These calculated values have been blurred a little, so none is exact

When Sn replacing a Hf atom next to W substituting for Hf in monoclinic HfO2 [P21/c] is calculated with approximate HSE06, the thermodynamic charge transition level (-2/-3) from the valence band is 5.29 eV.